Machine-learning estimates, not calculations

At the estimated DFT (r2SCAN) level, vacancy-mediated Ta diffusion on the Si sublattice in 4H-SiC (net charge 0) shows a migration barrier of 5 eV.
According to surrogate hybrid DFT (HSE06), the (Cd_Zr + V_Hf) complex in ordered Hf0.5Zr0.5O2 (space group Pc, monoclinic) (an ordered alloy) (remark: shallow levels aren't counted) has a charge-state transition level (2-/3-) referenced to the VBM of 2.02 eV.
According to surrogate hybrid DFT (HSE06), the (K_Sn + Fe_i) complex in tetragonal SnO has a pairing energy (E_F at midgap, energy released on pairing) of 0.72 eV.
According to surrogate hybrid DFT (HSE06), the (Mg_Hf + Na_i) complex in HfSiO4 (space group I4_1/amd, tetragonal) has a pairing energy ((Mg_Hf–Na_i)^1+ formed from Mg_Hf^0 + Na_i^1+, energy released on pairing) of 0.73 eV.
According to ML-predicted hybrid DFT (HSE06), the (C_O + Cd_Hf) complex in ferroelectric orthorhombic HfO2 has a pairing energy ((C_O–Cd_Hf)^2+ formed from C_O^4+ + Cd_Hf^2-, energy released on pairing) of 3.02 eV.
According to estimated hybrid DFT (HSE06), the (C_O + N_O) complex in tetragonal SrTiO3 (space group I4/mcm, tetragonal) has a pairing energy ((C_O–N_O)^5+ formed from C_O^6+ + N_O^1-, energy released on pairing) of 1.4 eV.
According to ML-estimated hybrid DFT (HSE06), the (Ge_Si + In_Si) complex in β-Si3N4 (space group P6_3/m, hexagonal) (remark: shallow levels aren't counted) has a charge-state transition level (1-/3-) referenced to the VBM of 5.06 eV.
According to ML-hybrid DFT (HSE06), the (Sr_Al + O_i) complex in sapphire (Al2O3) has a pairing energy ((Sr_Al–O_i)^3- formed from Sr_Al^1- + O_i^2-, energy released on pairing) of -0.03 eV.
At the ML-predicted hybrid DFT (HSE06) level, Li at an interstitial site adjacent to vanadium at an interstitial site in zinc blende Si0.5Ge0.5 (an ordered alloy) shows a pairing energy ((Li_i–vanadium_i)^1+ formed from Li_i^1+ + vanadium_i^0, energy released on pairing) of 0.34 eV.
At the surrogate hybrid DFT (HSE06) level, Cl on O's site next to Hf on Zr's site in monoclinic ZrO2 (space group P21/c) shows a pairing energy ((Cl_O–Hf_Zr)^1+ formed from Cl_O^1+ + Hf_Zr^0, energy released on pairing) of 0 eV.
At the ML-estimated hybrid DFT (HSE06) level, the (Ag_Si + C_Si) complex in diamond cubic Si (space group Fd-3m, cubic) shows a pairing energy ((Ag_Si–C_Si)^1+ formed from Ag_Si^1+ + C_Si^0, energy released on pairing) of 0.72 eV.
According to ML-estimated hybrid DFT (HSE06), interstitial Co diffusion in rhombohedral LaAlO3 (singly positive) has a migration barrier of 2.04 eV.